Machine-learning estimates for known or invented materials

Calculations on Mg₄Ta₃Ni₅Pt₃ [R3m] with ML-DFT (r2SCAN) yield a cohesive energy with SOC of 4.97 eV atom⁻¹.

Calculations on Ta₂Pt₉Al [P4/mmm] with ML-DFT (r2SCAN) yield a cohesive energy with SOC of 6.11 eV atom⁻¹.